{"formula": "Rb3Ga(AsO4)2", "sg": "C2/c", "xc": "ML-r2SCAN+U and HSE06", "sub-bandgap reflectance": 0.0516}